# Estimates from a network trained on simulations (not calculations)

LaIrPdP2(101) (space group P4/nmm, #129)
functional: ML-r2SCAN
WF: 3.0 eV

Ti2Rh5Ir(001) (space group Amm2, #38)
functional: ML-r2SCAN
WF: 4.7 eV

CaScHf3N5 (space group C2/m), (301) surface
functional: ML-r2SCAN
WF: 1.7 eV

Sr3GaSe(111) (space group Pm-3m, #221)
functional: ML-r2SCAN
WF: 2.9 eV

PdRhTe4(010) (space group P2/m, #10)
functional: ML-r2SCAN
WF: 5.0 eV

Ir2B(001) (space group Pnma, #62)
functional: ML-LDA
WF: 5.6 eV

AcSc3(100) (space group Pm-3m, #221)
functional: ML-PBEsol
WF: 3.0 eV

Ni7Sn (space group P-6m2), (10-10) surface
functional: ML-r2SCAN
WF: 4.6 eV

CaPd4Au3 (space group Pmma), (001) surface
functional: ML-r2SCAN
WF: 4.6 eV

NdPa2O6(01-12) (space group P-3m1, #164)
functional: ML-r2SCAN
WF: 2.3 eV

ScZnGa2(131) (space group Cmcm, #63)
functional: ML-r2SCAN
WF: 4.2 eV

Fe2Co3Al (space group P-3m1), (10-12) surface
functional: ML-r2SCAN
WF: 4.9 eV

UHf3N4(10-10) (space group P63/mmc, #194)
functional: ML-r2SCAN
WF: 3.0 eV

Hf4VS4(211) (space group I4/m, #87)
functional: ML-r2SCAN
WF: 3.3 eV

Zr15Ga2Si10Pd18(100) (space group C2, #5)
functional: ML-r2SCAN
WF: 4.0 eV

SrAg3Au(001) (space group Cmcm, #63)
functional: ML-r2SCAN
WF: 3.6 eV